a-Si-Sr-Y-O-N (cation ratio Si:Sr:Y = 77:15:8, N/(N+O) = 0.29)
functional: an ML model of a learned potential
density: 3.11 g cm⁻³